Predictions of a model fitted to DFT:

Q: What does ML-r²SCAN give for the (100) surface of Ca2GeO4 (Fd-3m)?
A: The VBM depth below vacuum is 6.14 eV.

Q: What does ML-r²SCAN+rVV10 give for a (101)-oriented surface of NaSbTeS (No. 136)?
A: The VBM depth below vacuum is 4.59 eV.

Task: estimate the ML-r²SCAN result for a (001)-oriented surface of Gd3NCl6 (No. 2).
Answer: VBM depth below vacuum 7.29 eV

Q: What does ML-r²SCAN give for a (40-1)-oriented surface of Ag2HfO3 (No. 12)?
A: The VBM depth below vacuum is 5.64 eV.

Q: What does ML-r²SCAN+rVV10 give for a (001)-oriented surface of Y2ScTe3H3O12 (No. 11)?
A: The VBM depth below vacuum is 6.03 eV.

Task: estimate the ML-r²SCAN+rVV10 result for a (010)-oriented surface of ScInO3 (No. 62).
Answer: VBM depth below vacuum 6.44 eV

Task: estimate the ML-r²SCAN+rVV10 result for a (010)-oriented surface of Na2GeICl3 (No. 44).
Answer: VBM depth below vacuum 5.54 eV

Q: What does ML-r²SCAN give for the (110) surface of K2GaAlTe4 (I-42m)?
A: The VBM depth below vacuum is 3.40 eV.

Task: estimate the ML-r²SCAN result for a (10-14)-oriented surface of Sc2AlN3 (No. 160).
Answer: VBM depth below vacuum 3.99 eV

Task: estimate the ML-r²SCAN result for the (110) surface of Ge2WO7 (C2).
Answer: VBM depth below vacuum 8.41 eV

Task: estimate the ML-r²SCAN result for a (101)-oriented surface of RbClS4 (No. 62).
Answer: VBM depth below vacuum 5.46 eV

Task: estimate the ML-r²SCAN+rVV10 result for the (001) surface of Er2HfSe5 (C2/m) (remark: 4f levels left out).
Answer: VBM depth below vacuum 5.69 eV

Task: estimate the ML-r²SCAN result for a (100)-oriented surface of ErPO4 (No. 141) (remark: 4f levels left out).
Answer: VBM depth below vacuum 7.67 eV

Q: What does ML-r²SCAN+rVV10 give for a (011)-oriented surface of K4CdO3 (No. 44)?
A: The VBM depth below vacuum is 2.15 eV.

Q: What does ML-r²SCAN+rVV10 give for the (110) surface of GeP2N4 (Pna21)?
A: The VBM depth below vacuum is 5.86 eV.

Task: estimate the ML-r²SCAN result for a (001)-oriented surface of Sr2Pb3O8 (No. 12).
Answer: VBM depth below vacuum 6.05 eV